# A fitted model's guesses for materials that may not exist (not first-principles results)

Formula & Space group & System & Theory & Result \\
\hline
SmCu(SeO3)2Cl & P-1 & at 300 K & ML-r²SCAN+U & percent of lattice heat conduction due to interband phonon tunneling 16.3 \\
MnSbF5 & C2/c, monoclinic & - & ML-r²SCAN+U & VB1–VB2 splitting in the spin channel of the VBM 0.149 eV \\
ZrBi2CuS4 & Imma, orthorhombic & - & ML-r²SCAN+rVV10 & CIE L* 68.3 \\
Sc3AsC2 & P63/mmc, hexagonal & - & ML-DFT-r2SCAN & cohesive energy with SOC 5.87 eV per atom \\
BaSrIrAu & Amm2, orthorhombic & - & ML-DFT-r2SCAN & minimum reflectance of the dip 40.7 % \\
Ge14H12O3 & P-1 & - & ML-r²SCAN+rVV10 & energy offset of the second conduction band from the first 0.11 eV \\
SiV4S8 & F-43m, cubic & - & ML-DFT-r2SCAN & vibrational free energy at 50 K 49.5 meV/atom \\
Y6Os6Ga16Si & R3m, rhombohedral & - & ML-DFT-r2SCAN & density of states at the Fermi level 0.404 per eV per atom \\
Tb2Co2Si2C & C2/m & - & ML-DFT-r2SCAN & elastic modulus c11 248 GPa \\
Sr2V2Ag & I4/mmm, tetragonal & - & ML-DFT-r2SCAN & optical absorption per unit volume of a small spherical particle in water between 400 and 700 nm 22.0 μm²/μm³ \\
M'-fergusonite EuTaO4 & - & - & ML-DFT-r2SCAN & estimated band-gap deformation potential dE_g/d ln V -2.07 eV \\
LaMg3Ga & I4mm, tetragonal & - & ML-DFT-r2SCAN & interband part of Im ε(ω) at a photon energy of 2 eV 20.1 \\